Rough figures, taken from calculations and perturbed at random.

The table lists the approximate r2SCAN energy to move the dopant from the silicon interior to the Si<sub>0.75</sub>Ge<sub>0.25</sub> interior for Sb_Ge or Sb_Si at the Si<sub>0.75</sub>Ge<sub>0.25</sub>/Si(001) interface (at a coverage of 1.69 × 10¹⁴ atoms cm⁻²) (remark: the alloy is an ordered stand-in) as about 0.03 eV.
We consider the Sn-for-Ga or Sn-for-In substitution at the heterointerface of In<sub>0.25</sub>Ga<sub>0.75</sub>As on (001)-oriented GaAs (at a coverage of 1.56 × 10¹⁴ atoms cm⁻²), for which the approximate r2SCAN impurity energy difference (In<sub>0.25</sub>Ga<sub>0.75</sub>As bulk minus GaAs bulk) is -0.20 eV.
This section concerns the Sc-for-Ga or Sc-for-In substitution at the heterointerface of In<sub>0.25</sub>Ga<sub>0.75</sub>As on (001)-oriented GaAs (at a coverage of 1.56 × 10¹⁴ atoms cm⁻²), whose impurity energy difference (In<sub>0.25</sub>Ga<sub>0.75</sub>As bulk minus GaAs bulk) in approximate r2SCAN is -0.36 eV.
What does approximate r2SCAN give for the impurity energy difference (In<sub>0.25</sub>Ga<sub>0.75</sub>N bulk minus GaN bulk) of phosphorus occupying the nitrogen site at the boundary between the In<sub>0.25</sub>Ga<sub>0.75</sub>N layer and the underlying GaN(0001) (at a coverage of 2.85 × 10¹⁴ atoms cm⁻²)? about -0.3 eV.
The predicted impurity energy difference (Al<sub>0.25</sub>Ga<sub>0.75</sub>As bulk minus GaAs bulk) for interstitial H at the Al<sub>0.25</sub>Ga<sub>0.75</sub>As/GaAs(001) interface (at a coverage of 1.56 × 10¹⁴ atoms cm⁻²), using approximate HSE06, is about -0.1 eV.
Approximate HSE06 energy to move the dopant from the silicon interior to the Si<sub>0.75</sub>Ge<sub>0.25</sub> interior for F in an interfacial interstitial site of the Si<sub>0.75</sub>Ge<sub>0.25</sub>/Si(110) heterostructure (at a coverage of 1.19 × 10¹⁴ atoms cm⁻²) (remark: the alloy is an ordered stand-in): -0.04 eV.
With exchange and correlation described by approximate HSE06, the energy to move the dopant from the germanium interior to the Si<sub>0.5</sub>Ge<sub>0.5</sub> interior for H in an interfacial interstitial site of the Si<sub>0.5</sub>Ge<sub>0.5</sub>/Ge(001) heterostructure (at a coverage of 1.55 × 10¹⁴ atoms cm⁻²) (remark: the alloy is an ordered stand-in) is -0.21 eV.
For carbon occupying the nitrogen site at the boundary between the In<sub>0.25</sub>Ga<sub>0.75</sub>N layer and the underlying GaN(0001) (at a coverage of 2.85 × 10¹⁴ atoms cm⁻²), the approximate HSE06 impurity energy difference (In<sub>0.25</sub>Ga<sub>0.75</sub>N bulk minus GaN bulk) is about -0.24 eV.
When Tl_Ge or Tl_Si at the Si<sub>0.75</sub>Ge<sub>0.25</sub>/Si(001) interface (at a coverage of 1.69 × 10¹⁴ atoms cm⁻²) (remark: the alloy is an ordered stand-in) is treated with approximate HSE06, the energy to move the dopant from the silicon interior to the Si<sub>0.75</sub>Ge<sub>0.25</sub> interior is -0.27 eV.
The short answer is that the approximate HSE06 impurity energy in bulk germanium relative to bulk silicon for Mg_Ge or Mg_Si at the Ge/Si(111) interface (at a coverage of 1.95 × 10¹⁴ atoms cm⁻²) is about -1.0 eV.
Based on approximate HSE06, the impurity energy difference (AlN bulk minus GaN bulk) for the Fe-for-Al or Fe-for-Ga substitution at the heterointerface of AlN on (0001)-oriented GaN (at a coverage of 2.85 × 10¹⁴ atoms cm⁻²) is estimated at about -0.04 eV.
If you need the impurity energy difference (In<sub>0.5</sub>Al<sub>0.5</sub>As bulk minus InP bulk) for the Bi-for-As or Bi-for-P substitution at the heterointerface of In<sub>0.5</sub>Al<sub>0.5</sub>As on (001)-oriented InP (at a coverage of 1.43 × 10¹⁴ atoms cm⁻²), approximate HSE06 gives 0.02 eV.
The predicted impurity energy difference (Al<sub>0.5</sub>Ga<sub>0.5</sub>As bulk minus GaAs bulk) for antimony occupying the arsenic site at the boundary between the Al<sub>0.5</sub>Ga<sub>0.5</sub>As layer and the underlying GaAs(001) (at a coverage of 1.56 × 10¹⁴ atoms cm⁻²), using approximate r2SCAN, is 0.15 eV.
The approximate HSE06 number for the impurity energy difference (Al<sub>0.5</sub>Ga<sub>0.5</sub>As bulk minus GaAs bulk) of Fe in place of Al or Ga at the interface of Al0.5Ga0.5As on GaAs(001) (1.56×10¹⁴ per cm²) is -0.11 eV.
Entry for Te in place of Ge or Si at the interface of Si on Si0.75Ge0.25(001) (1.66×10¹⁴ per cm²) (remark: the alloy is an ordered stand-in): approximate HSE06 energy to move the impurity from the Si<sub>0.75</sub>Ge<sub>0.25</sub> interior to the silicon interior = -0.03 eV.
Evaluating the impurity energy difference (AlN bulk minus GaN bulk) for interstitial Cu at the AlN/GaN(0001) interface (at a coverage of 2.85 × 10¹⁴ atoms cm⁻²) with approximate HSE06 gives 0.72 eV.
Question: For P in place of N at the interface of AlN on GaN(0001) (2.85×10¹⁴ per cm²), what is the impurity energy difference (AlN bulk minus GaN bulk) in approximate r2SCAN? Answer: about 1.67 eV.
The short answer is that the approximate r2SCAN impurity energy difference (In<sub>0.5</sub>Ga<sub>0.5</sub>P bulk minus GaAs bulk) for the Be-for-Ga or Be-for-In substitution at the heterointerface of In<sub>0.5</sub>Ga<sub>0.5</sub>P on (001)-oriented GaAs (at a coverage of 1.56 × 10¹⁴ atoms cm⁻²) is about 0.32 eV.
